- amorphous (SiO2)0.644(HfO2)0.244(Sc2O3)0.111: ML-r²SCAN+rVV10 (remark: a learned potential made the glass) Young's modulus E 85 GPa
- amorphous (La2O3)0.71(Nb2O5)0.29: ML-r²SCAN+rVV10 (remark: a learned potential made the glass) Young's modulus E 79 GPa
- amorphous P73Te20S7: ML-r²SCAN+rVV10 (remark: a learned potential made the glass) Young's modulus E 25.4 GPa
- amorphous Ge19Sb15Te23Se43 (at.%): ML-r²SCAN+rVV10 (remark: a learned potential made the glass) Young's modulus E 17.9 GPa